Properties predicted by machine learning for materials that may not exist

compound & space group & case & theory & remark & result \\
\hline
BeCu$_2$GeS$_4$ & Pmn2$_1$ & at T = 300 K & ML-r²SCAN & - & isotopically pure lattice thermal conductivity 9.1 W/(m K) \\
P63/mmc InSe(0001) on Fm-3m GeTe(100) & - & - & ML-r²SCAN+rVV10 with HSE06 band edges & - & valence offset (film less substrate) -1.29 eV \\
LiGeTe$_2$ & C2/m & - & ML-HSE06 & - & estimated band gap 0.61 eV \\
Y$_5$Hf$_4$Cu$_2$Si$_4$Ir$_6$ & P-31m & - & ML-r²SCAN & - & plasma frequency 2.65 eV \\
PtNiHfSc & F-43m & - & ML-r²SCAN & - & energy of formation -0.81 eV/atom \\
Zn4MnTe5 & P31 & at 300 K & ML-r²SCAN+rVV10 & - & isotopically pure lattice thermal conductivity 10.4 W/(m K) \\
ZnMgTeSe (10-17) & R3m & - & ML-r²SCAN+rVV10 & - & ionization energy 5.65 eV \\
Cu$_4$O$_4$N & Cmce & - & ML-r²SCAN+U & - & mean electron mass 3.2 m_e \\
SrLa$_3$Dy$_6$CuS$_{15}$ & C2/m & - & ML-G0W0 with spin-orbit coupling & 4f levels left out & estimated band gap 1.90 eV \\
Fe$_2$O (211) & I4/mcm & - & ML-r²SCAN & - & adsorption energy of S by r2SCAN -1.90 eV \\
Sr$_3$P$_4$(110) covered by CaF$_2$(111) & - & - & ML-r²SCAN+rVV10 with HSE06 band edges & - & valence offset (film less substrate) -6.13 eV \\
Ni$_5$Fe$_{10}$Al$_6$ (10-10) & R3 & - & ML-r²SCAN+rVV10 & - & work function 4.53 eV \\
NbMg$_6$Sb$_2$N$_9$ (20-1) & C2/m & - & ML-r²SCAN & - & ionization energy 4.60 eV \\
CsNb6VAgCl18 & R-3 & at 300 K & ML-r²SCAN+U & - & isotopically pure lattice thermal conductivity 0.91 W/(m K) \\
Ga$_8$O$_{18}$C$_4$ (010) & Cm & - & ML-r²SCAN & - & adsorption energy of H2O by r2SCAN -1.51 eV \\
LaSnSbO6 & #163 & at 300 K & ML-r²SCAN & - & isotopically pure lattice thermal conductivity 7.9 W/(m K) \\